Estimates from a network trained on simulations for real and hypothetical materials (not simulated directly):

We ran ML-r2SCAN with HSE06 band edges on La on the Sr site ($\mathrm{La_{Sr}}$) in Sr$_{2}$TeF$_{2}$ (No. 139) (remark: further charges may be stable) and found that its (+/0) thermodynamic transition level above the valence band edge is 2.72 eV.
We ran ML-HSE on a Cu interstitial defect ($\mathrm{Cu_{i}}$) in PtO$_{2}$N$_{2}$ (No. 166) (remark: further charges may be stable) and found that its (+/0) thermodynamic transition level above the valence band edge is 2.60 eV.
We ran ML-HSE on W on the Sb site ($\mathrm{W_{Sb}}$) in Sr$_{3}$Al$_{3}$Ge$_{2}$SbO$_{14}$ (No. 150) (remark: further charges may be stable) and found that its (+/0) thermodynamic transition level above the valence band edge is 3.98 eV.
When a S-on-Sn antisite defect ($\mathrm{S_{Sn}}$) in Sn$_{2}$GeRuS$_{4}$ (No. 9) is calculated with ML-DD-RSH-CAM (remark: further charges may be stable), the (+/0) thermodynamic transition level above the valence band edge is 0.40 eV.
We ran ML-r2SCAN+rVV10 with HSE06 band edges on Ru on the S site ($\mathrm{Ru_{S}}$) in Bi$_{2}$Te$_{2}$S (No. 166) (remark: further charges may be stable) and found that its (+/0) thermodynamic transition level above the valence band edge is 0.29 eV.
We ran ML-HSE on a P-on-Al antisite defect ($\mathrm{P_{Al}}$) in ordered AlAs$_{0.5}$P$_{0.5}$ (No. 115) (remark: further charges may be stable) and found that its (+/0) thermodynamic transition level above the valence band edge is 1.38 eV.
We ran ML-r2SCAN+rVV10 with HSE06 band edges on interstitial Ga ($\mathrm{Ga_{i}}$) in BiGa$_{3}$Se$_{4}$ (No. 9) (remark: further charges may be stable) and found that its (+/0) thermodynamic transition level above the valence band edge is 1.45 eV.
When Zn on the N site ($\mathrm{Zn_{N}}$) in Ga$_{4}$ReAgW$_{2}$N$_{10}$ (No. 2) is calculated with ML-HSE (remark: further charges may be stable), the (+/0) thermodynamic transition level above the valence band edge is 0.91 eV.
We ran ML-HSE on Al on the Zn site ($\mathrm{Al_{Zn}}$) in CdZn$_{4}$Se$_{4}$S (No. 44) (remark: further charges may be stable) and found that its (+/0) thermodynamic transition level above the valence band edge is 2.28 eV.
When Fe on the Zn site ($\mathrm{Fe_{Zn}}$) in ordered Hg$_{0.25}$Zn$_{0.75}$Se (No. 31) is calculated with ML-HSE (remark: further charges may be stable), the (+/0) thermodynamic transition level above the valence band edge is 0.40 eV.
When In on the Cu site ($\mathrm{In_{Cu}}$) in NaCuTiS$_{3}$ (No. 62) is calculated with ML-DD-RSH-CAM (remark: further charges may be stable), the (+/0) thermodynamic transition level above the valence band edge is 0.99 eV.
We ran ML-r2SCAN+rVV10 with HSE06 band edges on Fe on the Mg site ($\mathrm{Fe_{Mg}}$) in ordered Mg$_{0.125}$Zn$_{0.875}$Te (No. 216) (remark: further charges may be stable) and found that its (+/0) thermodynamic transition level above the valence band edge is 0.33 eV.